Estimated by a model fitted to DFT

Compound & Method & Remark & Work of separation W$_{sep}$ [J m⁻²] \\
\hline
Pm-3m SrTl(110) on Im-3m W(111) & surrogate r2SCAN+rVV10 & - & 2.35 \\
I4/mmm Bi2O2Te(103) on I4/mcm RbN3(112) & surrogate r2SCAN+rVV10 & - & 0.4 \\
tetragonal NbTe$_4$ (110) on top of cubic CsPbF$_3$ (110) & surrogate r2SCAN+rVV10 & this method failed a lab check: work of separation & 0.24 \\
B2 TiRe (110) on top of rhombohedral Ti$_5$Al$_2$C$_3$ (0001) & surrogate r2SCAN+rVV10 & - & 4.95 \\